Machine-learning estimates, not calculations

Substitutional As on the Ca sublattice next to Re on the Ca site in CaF2 (space group Fm-3m) was studied in ML-HSE06, where its binding energy for As_Ca(-1) + Re_Ca(0) → As_Ca–Re_Ca(-1) equals 1.53 eV.
Within estimated HSE06, Ti on Al's site next to interstitial Co in wurtzite AlN (space group P63mc) (remark: shallow levels aren't counted) is found to have a transition level above valence band (0/-1) of 5.08 eV.
Within ML-estimated HSE06, nickel substituting for gallium beside copper in place of one gallium atom in wurtzite GaN (space group P63mc) (remark: shallow levels aren't counted) is found to have a ε(-1/-2) above the valence band maximum of 1.49 eV.
Within ML-estimated HSE06, S substituting for Si and an extra Na atom between lattice sites side by side in diamond cubic Si (space group Fd-3m) (remark: shallow levels aren't counted) is found to have an energy of the +1/0 transition below the conduction band bottom of 0.1 eV.
The 1NN complex of one Mg atom in place of a host Si atom with Cl substituting for Si in 4H-SiC was studied in ML-estimated HSE06, where its energy released by the reaction Cl_Si(+2) + Mg_Si(-2) → Cl_Si–Mg_Si(0) equals 2.28 eV.
The K_W-Si_W complex in 2H-WS2 (space group P63/mmc) was studied in surrogate HSE06, where its binding energy with the Fermi level at mid-gap equals 1.22 eV.
The 1NN complex of Si occupying one C site with interstitial N in diamond was studied in ML-HSE06 (remark: shallow levels aren't counted), where its 0/-1 thermodynamic level below the CBM equals 2.2 eV.
Y occupying one Al site and the Ta-on-Al substitution side by side in θ-Al2O3 was studied in ML-estimated HSE06, where its pair binding energy for a Fermi level at the conduction band's bottom equals 0.64 eV.